Output of a DFT surrogate for materials that may not exist (not calculations)

RbS3V (Cmc2_1) by ML-r2SCAN+rVV10 => Young's modulus 27.1 GPa